Machine-learning estimates for possibly hypothetical materials (not simulated directly):

With ML-r2SCAN meta-GGA, we obtain for the (111) CaAl4Cu3As4 surface (No. 62) an E_surf of 0.74 J/m2.
Calculations on 1L-HfS2 on a NiAl (110) electrode with ML-r2SCAN+rVV10 yield a work of adhesion W_adh for rigid separation of 0.57 J/m2.
With ML-r2SCAN+rVV10, we obtain for monolayer GaTe on VTe2 a work of adhesion W_adh for rigid separation of 0.24 J/m2.
Calculations on the HfNi2Si2/InAs (100) interface with ML-r2SCAN with HSE06 band edges (remark: this method failed a lab check) yield a ΦBn of -0.33 eV.
Calculations on CeHfZr2N4 (No. 11) with ML-r2SCAN meta-GGA yield a ΔHf of -1.87 eV per atom.
With ML-r2SCAN+rVV10 with HSE06 band edges, we obtain for the triclinic HfZrO4 (001) [baddeleyite (001)]/rhombohedral Ga2O3 (01-12) interface a band offset VBM(HfZrO4) − VBM(Ga2O3) of 0.21 eV.
Calculations on RbFeF4 (No. 63) with ML-r2SCAN+U and HSE06 yield an optical permittivity ε_opt of 2.23.
With ML-r2SCAN+U, we obtain for GeMoO3 (No. 14) a mean linear CTE at 300 K of 7.4 ×10⁻⁶ K⁻¹.